1. gold in No. 225, Ti in dilute solid solution: ML-DFT (r2SCAN) ΔH_sol (elemental solute reference) -1.16 eV
2. MgZn4Se5 in No. 156, Se vacancy (V_Se): ML-r²SCAN with HSE06 band edges (remark: further charges may be stable) E(0/-1) - E_VBM 2.39 eV
3. AlGaN2(10-10) with a Gd overlayer: ML-DFT (r2SCAN) interface energy per unit area -2.09 J/m²
4. a-Al2O3 with a Ga3Zr metal gate: ML-DFT (r2SCAN) (remark: a learned potential made the glass; this method failed a lab check) eWF 3.99 eV
5. TlHg2InTe4 in R-3: ML-DFT (r2SCAN) incompressibility 21.7 GPa
6. Ag in Fm-3m, dilute Pt solute: ML-DFT (r2SCAN) ΔH_sol (elemental solute reference) -0.01 eV
7. K(110) on Ga2O3(010) (β-gallia structure): ML-r²SCAN+rVV10 with HSE06 band edges ΦBn 0.51 eV
8. Cd2CrReO6 in I4/m, (100) surface: ML-DFT (r2SCAN) WF 4.45 eV